Machine-learning estimates, not calculations

crystal  symmetry  case  theory  result
zinc-blende Si0.5Ge0.5  F-43m  Mg-vacancy pair (Mg_Ge–Va_Ge), an ordered alloy  ML-estimated DFT-HSE06  binding energy (positive if they attract) (between neutral defects) 1.47 eV
hexagonal La2O3  P-3m1  Mn-N pair (Mn_La–N_i)  surrogate DFT-HSE06  binding energy (positive if they attract) (Mn_La(+2) + N_i(+3) → Mn_La–N_i(+5)) 0.62 eV